Surrogate-model predictions

1. polar orthorhombic HfO2, complex of Ba at a site normally held by Hf and a single Co interstitial at nearest-neighbour separation: ML-HSE06 (remark: shallow levels aren't counted) energy of the -1/-2 transition above the valence band top 4.68 eV
2. 4H-SiC, V_Si-Cl_i complex: estimated HSE06 (remark: shallow levels aren't counted) 0/-1 level, VBM-referenced 1.87 eV